ML-DFT (r2SCAN) predicts that Ca$_{3}$GeLa$_{2}$Pt$_{9}$ (P$\bar{4}$) has a bulk modulus B$_{0}$ of 121 GPa.
ML-r²SCAN+rVV10 gives GeLa$_{5}$Se$_{6}$ (C2/m) a bulk modulus B$_{0}$ of 60 GPa.
ML-r²SCAN+rVV10 predicts that Hf$_{2}$InN (Fm$\bar{3}$m) has a bulk modulus B$_{0}$ of 162 GPa.
ML-DFT (r2SCAN) gives La3RhGa3Sb2 (P321) a bulk modulus B$_{0}$ of 69 GPa.